Machine-learning estimates, not calculations

surrogate r2SCAN gives the +4 state of Te(i) in ZrO2 (space group P42/nmc) (tetragonal) a rate-limiting migration barrier of 2.43 eV.
estimated HSE06 gives the C_Si substitutional defect directly beside interstitial K in diamond cubic Si a pair binding energy (C_Si(0) + K_i(+1) + 2 e⁻ → C_Si–K_i(-1)) of -0.13 eV.
ML-predicted HSE06 predicts that the Cr_i-Ni_i pair in C (space group Fd-3m) (remark: shallow levels aren't counted) has a thermodynamic charge transition level (+2/+1) from the valence band of 1.24 eV.
ML-predicted HSE06 gives interstitially diffusing Ba, q = +2 in rock-salt MgO a migration barrier of 2.23 eV.
surrogate hybrid DFT (HSE06) gives Si incorporated on the N sublattice next to interstitial vanadium in GaN a binding energy Eb ((Si_N-vanadium_i)^0 from Si_N^- + vanadium_i^+, isolated defects minus complex) of 1.28 eV.
estimated HSE06 predicts that C on O's site next to Ta on Zr's site in ZrSiO4 (space group I41/amd) has a fixed-charge binding energy for C_O(+2) + Ta_Zr(+1) → C_O–Ta_Zr(+3) of -0.11 eV.
surrogate HSE06 predicts that a complex of aluminum substituting for hafnium and tellurium on the oxygen site in HfO2 (space group Pca21) (remark: shallow levels aren't counted) has a position of the +5/+3 level above the VBM of 1.07 eV.
estimated HSE06 gives the Sn_B substitutional defect adjacent to F on the N sublattice in BN (space group F-43m) (remark: shallow levels aren't counted) a ε(-1/-2) − E_V of 5.67 eV.